formula; space group; case; functional; remark; result
titanium electrode on amorphous zirconia, interfacial oxygen 7 nm⁻²; -; -; ML-r2SCAN meta-GGA; a learned potential made the glass; W_sep (unrelaxed) 3.94 J m⁻²
film of magnesium telluride (11-20) on InGaO3 (0001); -; -; ML-r2SCAN+rVV10 with HSE06 band edges; -; VBO (MgTe relative to InGaO3) 2.58 eV
body-centered cubic Ru; -; single palladium impurity atom; ML-r2SCAN meta-GGA; -; enthalpy of solution from the pure element 0.62 eV
Ag5Ru4In; P-1; (101) surface; ML-r2SCAN meta-GGA; -; E_vac − E_F 4.46 eV